Properties predicted by machine learning for real and hypothetical materials (not first-principles results)

V2Os3Ga (P4/mmm) / ML-DFT (r2SCAN) / ΔH_f -0.29 eV atom⁻¹
Cu2SiS3(010) with a Cu3VSe4(110) overlayer / ML-r²SCAN+rVV10 with HSE06 band edges / E_v(Cu3VSe4) - E_v(Cu2SiS3) 0.51 eV
β-Ga0.75Al1.25O3/β-Al0.5In0.25Ga1.25O3 heterojunction on a (010) β-Al0.5Ga1.5O3 substrate / an ML model of a dielectric-dependent hybrid + SOC (remark: this method failed a lab check) / E_c(β-Al0.5In0.25Ga1.25O3) - E_c(β-Al1.25Ga0.75O3) -1.13 eV
MgTiSi (P4/nmm) / ML-DFT (r2SCAN) / K_0 86 GPa
(100)-oriented Fe4GaB4 surface (P-4m2) / ML-DFT (r2SCAN) / electron work function 4.66 eV
La0.5Bi0.5Al0.25Sc0.75O3/YIn0.75Sc0.25O3 heterojunction on a (001) LaInO3 substrate / an ML model of a dielectric-dependent hybrid + SOC (remark: this method failed a lab check) / E_c(YSc0.25In0.75O3) - E_c(La0.5Bi0.5Al0.25Sc0.75O3) 0.91 eV
(210)-oriented YFeIr2 surface (P4/mmm) / ML-DFT (r2SCAN) / surface energy per unit area 1.69 J/m²
amorphous Se46As31Ga23 / ML-DFT (r2SCAN) (remark: a learned potential made the glass) / static relative permittivity 13.0
Sb(0001)–1L MoS2 interface / ML-r²SCAN+rVV10 / unrelaxed work of separation W_sep 0.26 J/m²
amorphous SiO2/HfO2 with an oxide layer of 50% Nd and 50% Ti / ML-DFT (r2SCAN) (remark: a learned potential made the glass; this method failed a lab check; the HfO2 is largely crystalline) / threshold voltage shift -0.301 V
KTa0.5Sb0.5O3/K0.5Na0.5NbO3 on PrScO3(001) / an ML model of a dielectric-dependent hybrid + SOC (remark: this method failed a lab check) / E_v(KTa0.5Sb0.5O3) - E_v(K0.5Na0.5NbO3) -0.51 eV
Rb2P3(111) covered by AlP(110) / ML-r²SCAN+rVV10 (remark: this method failed a lab check) / work of separation (WoS) 0.41 J/m²
amorphous Ge42Te34Ta24 / ML-r²SCAN+rVV10 (remark: a learned potential made the glass) / density 7.53 g/cm^3
Zn6PdPt2Au3 (R32) / ML-DFT (r2SCAN) / electron-phonon resistivity at 300 K 9.5 uOhm cm
MnSn2Se4 (R-3m) / ML-r²SCAN+rVV10 / K_0 38.5 GPa
Sc6ZnSb2 (P-62m) / ML-DFT (r2SCAN) / K_0 74 GPa
β-Ga1.75Al0.25O3/β-Ga2O3 heterojunction on a (010) β-Al0.75In0.25GaO3 substrate / an ML model of a dielectric-dependent hybrid + SOC (remark: this method failed a lab check) / E_v(β-Al0.25Ga1.75O3) - E_v(β-Ga2O3) 0.03 eV
Na2TcBr6 (P21/c) / ML-r²SCAN+rVV10 / K_0 17.6 GPa
film of A15 W(100) on Bi2Te3(0001) / ML-r²SCAN+rVV10 with HSE06 band edges (remark: this method failed a lab check) / electron Schottky barrier -0.50 eV
Sc3RuNi4 (P6/mmm), neutral nickel-site vacancy (VNi), Ni-rich limit / ML-DFT (r2SCAN) / E_form 1.34 eV
La5MgC6 (C2/m) / ML-DFT (r2SCAN) / electron-phonon resistivity at 300 K 93 uOhm cm
amorphous Ge44Nb30Si26 oxide / ML-r²SCAN with HSE06's shift (remark: a learned potential made the glass; this method failed a lab check) / estimated optical band gap (Tauc) 4.84 eV
BPO4 (P3121), interstitial sodium atom (Na_i) / an ML model of the study of a defect (r²SCAN, against HSE06's band edges) (remark: further charges may be stable) / E_form (mid-gap Fermi level, growth conditions favoring the defect) 2.33 eV
CrB6H16 (P-1), at 300 K / ML-DFT (r2SCAN) / monoisotopic lattice thermal conductivity 1.68 W/mK